Rough figures, taken from calculations and perturbed at random

Formula; Case; Functional; Remark; Result
monoclinic HfO2; silicon atom occupying a hafnium site paired with a vacancy on the hafnium site; approximate HSE06; "Si_Hf–v_Hf(-4) may not be converged; Si_Hf–v_Hf can rearrange into a lower defect"; transition level above valence band (-3/-4) 1.81 eV
Hf0.5Zr0.5O2 in hafnia's polar orthorhombic form, with Hf and Zr in alternate (001) planes; Sc on Hf's site next to W on Hf's site; approximate HSE06; "some electrons of Sc_Hf–W_Hf(-4) may be the host's own; some electrons of Sc_Hf–W_Hf(-5) may be the host's own"; transition level above valence band (-4/-5) 5.74 eV